Throughout this document, values are a machine-learned model's estimates of what the named functional would produce, not calculations or measurements. Some random noise has been added.

For Au(111)/NbSi₂(11-21) with H at 1/3 monolayer coverage between film and substrate (remark: this method has passed no lab check, and failed one on pairs that react), the work of separation after relaxation expected from estimated r2SCAN+rVV10 is about 2.2 J m⁻².
The estimated r2SCAN+rVV10 relaxed adhesion energy (work per area to split the interface, minimized over which surface keeps the impurity) for a film of Co(0001) on Al-ended V₂AlC(0001) with 11.9 B atoms per square nanometre at the interface (remark: this method has passed no lab check, and failed one on pairs that react) is 2.88 J m⁻².
We consider the Sn(100)-on-Ti-ended Ti₅Si₃(0001) interface carrying Ti at an areal density of 13.9 nm^-2 (remark: not checked against measurements), for which the estimated DFT (r2SCAN) relaxed work of separation (impurity left on the energetically preferred surface) is about 2.49 J m⁻².
Applied to the F vacancy complexed with a W atom occupying a Ca lattice site in Ca1 F2 (Fm$\bar{3}$m, no. 225), estimated hybrid DFT (HSE06) gives the pair binding energy (neutral defects, > 0 is attractive) as about -0.5 eV.
If you need the Eb (positive means attraction) for neutral defects for a vacancy of O next to Ni on Ti's site in rutile TiO2 (P42/mnm), estimated hybrid DFT (HSE06) gives about 3.28 eV.
Based on estimated DFT (r2SCAN), the relaxed work of separation (cost per unit area of detaching the film, with the impurity on the more favourable face) for a film of Mg(0001) on Ti₂N(111) with 1.3e15 atoms/cm² of S at the interface (remark: not checked against measurements) is estimated at 2.48 J m⁻².
The predicted energy of segregation (dopant at the optimal interface site minus dopant in the semiconductor) for the In-on-Ge substitution in the interfacial region of YCu₂/Ge(001) (remark: an idealized interface), using estimated DFT (r2SCAN), is -1.12 eV.
Within estimated DFT (r2SCAN), the film-substrate work of separation (including relaxation, with the impurity remaining on the surface where it is more stable) for a layer of In(101) on a substrate of Hf-ended HfB₂(0001) with 6.5e14 atoms/cm² of S sandwiched between them (remark: not checked against measurements) comes to about 0.88 J m⁻².
